Approximate values from a learned model for real and hypothetical materials (not calculations):

We ran ML-r2SCAN+rVV10 on SiGe(110) (F-43m) with a TiSb2(101) (I4/mcm) overlayer (remark: this method failed a lab check) and found that its work of separation (WoS) is 1.59 J m⁻².
We ran ML-r2SCAN+rVV10 on AgI(110) (F-43m) with a BeO(11-20) (P63mc) overlayer, lattice match 2 (remark: this method failed a lab check) and found that its work of separation (WoS) is 0.19 J m⁻².
We ran ML-r2SCAN+rVV10 on NbC(100) (Fm-3m) with an Ag3Sn(100) (Pmmn) overlayer (remark: this method failed a lab check) and found that its work of separation (WoS) is 1.35 J m⁻².
We ran ML-r2SCAN+rVV10 on CdS(11-20) (P63mc) with a ZrGe(001) (Pnma) overlayer (remark: this method failed a lab check) and found that its work of separation (WoS) is 1.10 J m⁻².
We ran ML-r2SCAN+rVV10 on ZnP2(001) (P43212) with a Nb3Pt(100) (Pm-3n) overlayer (remark: this method failed a lab check) and found that its work of separation (WoS) is 2.71 J m⁻².
We ran ML-r2SCAN+rVV10 on Bi2Ir2O7(100) (Fd-3m) with an In(101) (I4/mmm) overlayer (remark: this method failed a lab check) and found that its work of separation (WoS) is 2.05 J m⁻².
When AgGaTe2(101) (I-42d) with a Ni3P(101) (I-4) overlayer is calculated with ML-r2SCAN+rVV10 (remark: this method failed a lab check), the work of separation (WoS) is 1.62 J m⁻².
We ran ML-r2SCAN+rVV10 on R-3m Bi(01-12) on P63/mmc Os(10-10), fit 2 (remark: this method failed a lab check) and found that its work of separation (WoS) is 2.64 J m⁻².
When LaAlO3(01-12) (R-3c) with a Li(111) (Im-3m) overlayer is calculated with ML-r2SCAN+rVV10 (remark: this method failed a lab check), the work of separation (WoS) is 1.64 J m⁻².
When PtAs2(100) (Pa-3) with a Nb3Te(100) (Pm-3n) overlayer is calculated with ML-r2SCAN+rVV10 (remark: this method failed a lab check), the work of separation (WoS) is 3.01 J m⁻².
When BaMg2As2(0001) (P-3m1) with a K3OI(100) (Pm-3m) overlayer is calculated with ML-r2SCAN+rVV10 (remark: this method failed a lab check), the work of separation (WoS) is 1.28 J m⁻².
When P63/mmc Ho(0001) on P4/nmm LaCuOS(001) is calculated with ML-r2SCAN+rVV10 (remark: this method failed a lab check), the work of separation (WoS) is 2.79 J m⁻².